Within ML-DFT-HSE06, a bismuth self-interstitial in LaBi3S6 [P2_1/m] (remark: further charges may be stable) is found to have a transition level above valence band (+1/0) of 1.87 eV.
Within an ML model of the study of a defect (r2SCAN, against HSE06's band edges), vanadium on the sodium site in NaB3 [P4/mbm] (remark: further charges may be stable) is found to have a defect's formation energy in mid-gap, under the growth that favours it of 3.40 eV.
Within ML-r2SCAN+rVV10, amorphous Y7Te82Se11 (remark: a learned potential made the glass) is found to have a formation energy of -0.04 eV/atom.
Within ML-r2SCAN+rVV10 with HSE06 band edges, the BaI2 (101)/Sb2Se3 (100) heterojunction, coincidence cell 2 is found to have a valence offset (film less substrate) of -0.88 eV.
Within ML-DFT-r2SCAN, Y2Sc3Fe4Ru4 [I4/mcm] is found to have a predicted band gap of 0.00 eV.
Within ML-DFT-r2SCAN, LaY3Cu4 [P4/mmm] is found to have a plasma frequency of 4.53 eV.
Within ML-DFT-r2SCAN, Fe2RhCu [I4/mmm] is found to have a plasma frequency of 6.03 eV.
Within ML-DFT-r2SCAN, Tl and Sr on each other's sites in TlSr2TaO6 [P21/c] (charge: 0) is found to have an energy to exchange two nearby atoms of 1.77 eV.
Within ML-DFT-r2SCAN, La2HfPt4Ge3 [P-4m2] is found to have a shear modulus of 31.2 GPa.
A neutral boron vacancy in Al2B5 [P-3m1] (under boron-rich conditions) was studied in ML-DFT-r2SCAN, where its defect formation energy equals 1.74 eV.
GaAs/InAsP (18.75% P) (substrate: GaAs(001)) was studied in ML-HSE06 with spin–orbit coupling (remark: this method failed a lab check), where its hole barrier from the first layer into the second equals -0.25 eV.
Ti6Bi3BAs [I4mm] was studied in ML-DFT-r2SCAN, where its energy of formation equals -0.55 eV per atom.
Within ML-DFT-r2SCAN, BaCr2RuO6 [Ama2] is found to have a static permittivity of 13.9.
The (021) surface of ZrTa11Si24 [C2] was studied in ML-DFT-r2SCAN, where its surface energy equals 2.19 J/m².
amorphous Si0.82Ti0.18O1.085N0.61 was studied in an ML model of a learned potential, where its density equals 2.77 g/cm³.
TaAl2Zn2Ir6 [P4_222] was studied in ML-DFT-r2SCAN, where its energy of formation equals -0.64 eV per atom.